Within ML-r²SCAN, intermetallic CaTi₄Ga₄ [P4₂/n, no. 86] is found to have a worst-axis ρ0λ of 56 ×10⁻¹⁶ Ω m². Within ML-r²SCAN, La5V2Ga [Pbam] is found to have a worst-axis ρ0λ of 49.6 ×10⁻¹⁶ Ω m². intermetallic Ta₂RuAl₅ [Pbam, no. 55] was studied in ML-r²SCAN, where its worst-axis ρ0λ equals 19.9 ×10⁻¹⁶ Ω m². Ca2La2Co2Sn4Rh3 [I-4m2] was studied in ML-r²SCAN, where its worst-axis ρ0λ equals 55 ×10⁻¹⁶ Ω m². Sc₃Sb₃PdPt [R3m, no. 160] was studied in ML-r²SCAN, where its worst-axis ρ0λ equals 103 ×10⁻¹⁶ Ω m². Within ML-r²SCAN, intermetallic TmMgTa [P6₃/mmc, no. 194] is found to have a worst-axis ρ0λ of 24.4 ×10⁻¹⁶ Ω m². intermetallic ZrPd₂Zn [R3̄m, no. 166] was studied in ML-r²SCAN, where its worst-axis ρ0λ equals 12.9 ×10⁻¹⁶ Ω m². Zr₃NiIrCuZn₃ [P3̄m1, no. 164] was studied in ML-r²SCAN, where its worst-axis ρ0λ equals 22.8 ×10⁻¹⁶ Ω m². Within ML-r²SCAN, LaMg2PtGa [I4mm] is found to have a worst-axis ρ0λ of 15.3 ×10⁻¹⁶ Ω m². scandium titanium antimonide (Sc₃TiSb₄) [Cmmm, no. 65] was studied in ML-r²SCAN, where its worst-axis ρ0λ equals 32.4 ×10⁻¹⁶ Ω m². Within ML-r2SCAN+rVV10, barium scandium selenide (Ba₃ScSe₄) [Cmmm, no. 65] is found to have a worst-axis ρ0λ of 45.7 ×10⁻¹⁶ Ω m². Within ML-r²SCAN, NaCu₂SiHg [P1̄, no. 2] is found to have a worst-axis ρ0λ of 30.5 ×10⁻¹⁶ Ω m². Within ML-r²SCAN, erbium protactinium oxide (Er₂PaO₂) [I4/mmm, no. 139] is found to have a worst-axis ρ0λ of 71 ×10⁻¹⁶ Ω m². intermetallic Cu₅Ir₄Au [P4/mmm, no. 123] was studied in ML-r²SCAN, where its worst-axis ρ0λ equals 21.7 ×10⁻¹⁶ Ω m². Within ML-r²SCAN, intermetallic Ba₄NbPt₅ [P2₁/m, no. 11] is found to have a worst-axis ρ0λ of 87 ×10⁻¹⁶ Ω m². Within ML-r²SCAN, intermetallic Zr₅PdAg₂ [Pbam, no. 55] is found to have a worst-axis ρ0λ of 26.9 ×10⁻¹⁶ Ω m². Y4Si6Te3As4S3 [Pmm2] was studied in ML-r2SCAN+rVV10, where its worst-axis ρ0λ equals 619 ×10⁻¹⁶ Ω m². Within ML-r²SCAN, barium manganese boride (BaMn₇B₃) [I4₁/amd, no. 141] is found to have a worst-axis ρ0λ of 62 ×10⁻¹⁶ Ω m². intermetallic Ca₄Mg₆Cu₄₅Ag₂ [C2/m, no. 12] was studied in ML-r²SCAN, where its worst-axis ρ0λ equals 15.5 ×10⁻¹⁶ Ω m². Within ML-r²SCAN, intermetallic Zn₁₅Ga [P4/mmm, no. 123] is found to have a worst-axis ρ0λ of 8.4 ×10⁻¹⁶ Ω m². Ti₉Mo₃As₄CN₁₆ [I4/mmm, no. 139] was studied in ML-r²SCAN, where its worst-axis ρ0λ equals 147 ×10⁻¹⁶ Ω m². Ba4In3Ga3Sn4 [Pmmm] was studied in ML-r²SCAN, where its worst-axis ρ0λ equals 85 ×10⁻¹⁶ Ω m². Within ML-r²SCAN, LaYCu₂Sn₂Ge₂ [Cmcm, no. 63] is found to have a worst-axis ρ0λ of 39.8 ×10⁻¹⁶ Ω m². Within ML-r²SCAN, Hf₁₈Mn₃Si₂Au₄ [P6̄2m, no. 189] is found to have a worst-axis ρ0λ of 60 ×10⁻¹⁶ Ω m².